Estimates, from a fitted model

Each compound, then its ML-estimated band gap [eV]
NaSb3O5, 3.07
Ba3SrSbPO, 1.09
Sc2ZrCNCl3, 1.67
rubidium aluminum hydride RbAlH4, 6.17
Dy3MoO6Cl3, 3.09
LiCdAsS4, 2.69
Sn2PS4I, 2.19
Bi0.61Sb1.39Te3, 0.16
Ti0.96Mn0.04IN, 0.81
Ge0.7Zr1.16AgSe4, 1.16
sodium holmium cadmium arsenide NaHo2CdAs3, 1.02
SiSnS, 0.99
Rb3Fe3Cl8, 3.13
HNb0.97Ta0.03S3, 1.40
CrCd2CuS4, 1.58
InGeS, 1.30
CsSn0.08Ge0.92Br3 (R3m), 2.38
Sr2.63Y0.56Ge0.44Sb2.37Se8, 1.10
SrAl0.12Ga0.88O2, 3.73
Fe0.33CuSe1.25Te0.75, 0.29
Nd4S2.94Se0.06Br6, 3.22
Ge17H14S2, 2.11
In4HgAs4Se, 0.25
cesium aluminum selenide CsAlSe3, 2.29